Values estimated by a neural network for possibly hypothetical materials:

GeTeSe glass (atomic ratio Ge:Te:Se = 25:23:52) by ML-r2SCAN+rVV10 (remark: a learned potential made the glass) -> mass density ρ_m 4.54 g/cm³